Neural-network predictions for known or invented materials.

We ran ML-r2SCAN meta-GGA on La4Al10Ag5Pt5 (Imm2, no. 44) and found that its ρ·λ is 20.7 ×10⁻¹⁶ Ω m².
When Ba4Pd3Zn (Pmm2) is calculated with ML-r2SCAN meta-GGA, the ρ·λ is 29.2 ×10⁻¹⁶ Ω m².